Crystal  Space group  Case  Method  Remark  Acceptor ionization energy (0/1−) [eV]
tetragonal zinc cyanamide  I-42d  Li-for-Zn substitution (Li$_\text{Zn}$)  ML-DD-RSH-CAM  further charges may be stable  1.63
orthorhombic YAg$_{5}$Te$_{4}$  Immm  Te antisite on the Ag site (Te$_\text{Ag}$)  ML-DD-RSH-CAM  further charges may be stable  0.32
rhombohedral scandium carbodiimide  R-3c  Mg-for-Sc substitution (Mg$_\text{Sc}$)  ML-DD-RSH-CAM  further charges may be stable  1.26
monoclinic Zn$_{2}$WO$_{4}$  C2/c  interstitial H atom (H$_\text{i}$)  ML-DD-RSH-CAM  further charges may be stable  1.77
cubic Si$_{11}$As$_{4}$  F-43m  C-for-As substitution (C$_\text{As}$)  ML-DFT-HSE06  further charges may be stable  0.10
rhombohedral Ba$_{7}$Zr(BO$_{3}$)$_{6}$  R-3  N-for-O substitution (N$_\text{O}$)  ML-DFT-HSE06  further charges may be stable  2.12
monoclinic yttrium pyrogermanate  C2/m  Al-for-Y substitution (Al$_\text{Y}$)  ML-r2SCAN with HSE06 band edges  further charges may be stable  5.44
rhombohedral InGaO$_{3}$  R-3  N-for-O substitution (N$_\text{O}$)  ML-r2SCAN with HSE06 band edges  further charges may be stable  2.27
orthorhombic NaTaN$_{2}$  Pna2$_{1}$  N antisite on the Na site (N$_\text{Na}$)  ML-r2SCAN with HSE06 band edges  further charges may be stable  2.26
orthorhombic cesium tetrafluoroborate  Pnma  Be-for-B substitution (Be$_\text{B}$)  ML-DFT-HSE06  further charges may be stable  2.57
orthorhombic Li$_{2}$(OH)I  Pnma  Pm-for-Li substitution (Pm$_\text{Li}$)  ML-r2SCAN with HSE06 band edges  further charges may be stable; 4f levels left out  5.20
tetragonal zinc tetraphosphide  P4$_{1}$2$_{1}$2  Ge-for-P substitution (Ge$_\text{P}$)  ML-r2SCAN with HSE06 band edges  further charges may be stable  0.02